{"formula": "HfMoO4", "sg": "I41/amd", "xc": "ML-r2SCAN+U shifted to the HSE06 gap", "ideal solar cell efficiency for a 0.5 μm thick absorber with direct absorption only [%]": 0.5}
{"formula": "triclinic Cu4O(PO4)2", "sg": "P-1, triclinic", "xc": "ML-r2SCAN shifted to the HSE06 gap", "ideal solar cell efficiency for a 0.5 μm thick absorber with direct absorption only [%]": 0.6}